Machine-learning estimates, not calculations

surrogate HSE06 hybrid DFT predicts that Be incorporated on the Zn sublattice neighboring an interstitial N atom (Be(Zn)–Nᵢ) in cubic ZnSe has a pair binding energy for neutral pair from neutral constituents (positive if bound) of 0.5 eV.
estimated HSE06 hybrid DFT gives Mo on Hf's site next to Sc on Si's site in HfSiO4 (space group I41/amd) a pair binding energy for (Mo(Hf)–Sc(Si))⁺ from Mo(Hf)²⁺ + Sc(Si)⁻ (positive if bound) of 1.09 eV.
ML-estimated HSE06 hybrid DFT gives Ga on Mg's site next to Te on O's site in MgO (space group Fm-3m) a pair binding energy for (Ga(Mg)–Te(O))⁺ from Ga(Mg)⁺ + Te(O)⁰ (positive if bound) of 0.6 eV.
ML-predicted HSE06 hybrid DFT gives Li incorporated on the Al sublattice neighboring Sn incorporated on the Al sublattice (LiAl–SnAl) in alpha-Al₂O₃ a pair binding energy for (Li(Al)–Sn(Al))²⁺ from Li(Al)⁺ + Sn(Al)⁺ (positive if bound) of 0.02 eV.
ML-estimated HSE06 hybrid DFT gives C incorporated on the P sublattice neighboring Ge incorporated on the In sublattice (CP–GeIn) in zincblende InP (space group F4̄3m) a pair binding energy for (C(P)–Ge(In))⁰ from C(P)⁻ + Ge(In)⁺ (positive if bound) of 0.47 eV.
ML-HSE06 hybrid DFT gives Re on Ga's site next to interstitial Be in wurtzite GaN (space group P63mc) a pair binding energy for Fermi energy at mid-gap (positive if bound) of -0.45 eV.
estimated HSE06 hybrid DFT gives La incorporated on the Be sublattice neighboring Sc incorporated on the Be sublattice (LaBe–ScBe) in wurtzite BeO (space group P6₃mc) a pair binding energy for (La(Be)–Sc(Be))⁻ from La(Be)⁰ + Sc(Be)⁻ (positive if bound) of 1.87 eV.
estimated HSE06 hybrid DFT gives Ca on Al's site next to In on Al's site in wurtzite AlN (space group P63mc) a pair binding energy for (Ca(Al)–In(Al))⁺ from Ca(Al)⁺ + In(Al)⁰ (positive if bound) of -0.02 eV.
ML-HSE06 hybrid DFT predicts that interstitial Fe next to interstitial K in monoclinic HfO2 (space group P21/c) has a pair binding energy for neutral pair from neutral constituents (positive if bound) of 0.59 eV.
ML-HSE06 hybrid DFT predicts that P incorporated on the S sublattice neighboring an interstitial Fe atom (P(S)–Feᵢ) in molybdenite (MoS₂) (space group P6₃/mmc) has a pair binding energy for (P(S)–Feᵢ)⁰ from P(S)⁻ + Feᵢ⁺ (positive if bound) of 0.67 eV.
ML-estimated HSE06 hybrid DFT predicts that Cl on Ge's site next to a vacancy of Ge in diamond-cubic Ge (space group Fd-3m) has a pair binding energy for Fermi energy at the valence band edge (positive if bound) of 2.72 eV.
ML-estimated HSE06 hybrid DFT predicts that Al on Zr's site next to Sc on Zr's site in HfZrO4 (space group Pc) (an ordered alloy) has a pair binding energy for (Al(Zr)–Sc(Zr))⁺ from Al(Zr)⁺ + Sc(Zr)⁰ (positive if bound) of 1.21 eV.
estimated HSE06 hybrid DFT predicts that S at a substitutional site neighboring an interstitial O atom (S(C)–Oᵢ) in cubic diamond (C) has a pair binding energy for (S(C)–Oᵢ)²⁺ from S(C)²⁺ + Oᵢ⁰ (positive if bound) of 0.27 eV.
ML-predicted HSE06 hybrid DFT predicts that Zn incorporated on the Si sublattice neighboring an interstitial Cr atom (Zn(Si)–Crᵢ) in sinoite (Si₂N₂O) has a pair binding energy for Fermi energy at the conduction band edge (positive if bound) of -0.38 eV.
estimated HSE06 hybrid DFT gives P incorporated on the O sublattice neighboring W incorporated on the Zr sublattice (PO–WZr) in m-ZrO₂ a pair binding energy for (P(O)–W(Zr))²⁻ from P(O)⁻ + W(Zr)⁻ (positive if bound) of 0.54 eV.
ML-predicted HSE06 hybrid DFT predicts that B incorporated on the La sublattice neighboring an interstitial Cr atom (B(La)–Crᵢ) in A-type La₂O₃ has a pair binding energy for neutral pair from neutral constituents (positive if bound) of 1.42 eV.